Estimated by a model fitted to DFT

* I4/mmm TiAl3(001) on F-43m BeS(110): ML-estimated r2SCAN+rVV10 (remark: this method failed a lab check: work of separation) ideal work of separation (W_sep) 1.15 J m⁻²
* L12 Ni₃Si(100) on olivine-type BeAl₂O₄(100): ML-estimated r2SCAN+rVV10 (remark: this method failed a lab check: work of separation) ideal work of separation (W_sep) 1.94 J m⁻²
* cubic YPt₃(110) on cubic Cs₂TeCl₆(110): ML-estimated r2SCAN+rVV10 (remark: this method failed a lab check: work of separation) ideal work of separation (W_sep) 1.3 J m⁻²
* tetragonal KInTe₂(110) on trigonal MgBe₂N₂(101̄1): ML-estimated r2SCAN+rVV10 ideal work of separation (W_sep) 0.37 J m⁻²
* L21 Co₂FeGa(100) on C49 HfGe₂(010): ML-estimated r2SCAN+rVV10 ideal work of separation (W_sep) 3.78 J m⁻²
* Pm-3m YAg(110) on P-4m2 InGaSb2(112) [zincblende (110)]: ML-estimated r2SCAN+rVV10 (remark: this method failed a lab check: work of separation) ideal work of separation (W_sep) 1.76 J m⁻²
* hexagonal Zn(101̄0) on chalcopyrite CuInTe₂(103): ML-estimated r2SCAN+rVV10 (remark: this method failed a lab check: work of separation) ideal work of separation (W_sep) 0.87 J m⁻²
* Cmcm FeAl6(001) on Pnma Ni2Ge(100): ML-estimated r2SCAN+rVV10 ideal work of separation (W_sep) 2.72 J m⁻²
* hexagonal NbAu₂(112̄0) on cubic InP(100): ML-estimated r2SCAN+rVV10 (remark: this method failed a lab check: work of separation) ideal work of separation (W_sep) 2.87 J m⁻²
* trigonal Co₂AlSi₂(112̄0) on orthorhombic KO(110): ML-estimated r2SCAN+rVV10 (remark: this method failed a lab check: work of separation) ideal work of separation (W_sep) 1.17 J m⁻²
* tetragonal Ti₂N(110) on orthorhombic Pd₂B(101): ML-estimated r2SCAN+rVV10 ideal work of separation (W_sep) 4.42 J m⁻²
* α-Ta(100) on hexagonal AuSn(101̄1): ML-estimated r2SCAN+rVV10 ideal work of separation (W_sep) 3.5 J m⁻²